# Neural-network predictions for materials that may not exist (not calculations)

* Na10YSn12 (I-43m): ML-HSE06 estimated lowest direct bandgap 1.08 eV
* PuTiO3N (C2/m): ML-r²SCAN estimated lowest direct bandgap 0.78 eV
* BaScCrO4 (No. 62): ML-HSE06 estimated lowest direct bandgap 4.09 eV
* Ta2S4O13 (No. 2): ML-r²SCAN estimated lowest direct bandgap 2.83 eV
* KBaGdW3O12 (Cm): ML-HSE06 estimated lowest direct bandgap 5.06 eV
* Ca4(O2)F6 (P63/mmc): ML-HSE06 estimated lowest direct bandgap 5.59 eV
* Mn2AsPO7 (Cm): ML-GW (G0W0@HSE06) estimated lowest direct bandgap 5.63 eV
* Ag12SnGeS2O16 (No. 92): ML-r²SCAN estimated lowest direct bandgap 0.41 eV
* RbHoS2 (No. 166): ML-HSE06 (remark: 4f levels left out) estimated lowest direct bandgap 3.94 eV
* RbSrAgCl4 (No. 62): ML-r²SCAN estimated lowest direct bandgap 3.93 eV
* NaLa2CuSe4 (No. 63): ML-r2SCAN+rVV10 estimated lowest direct bandgap 1.30 eV
* AgCo2F12 (No. 2): ML-r2SCAN+U estimated lowest direct bandgap 0.56 eV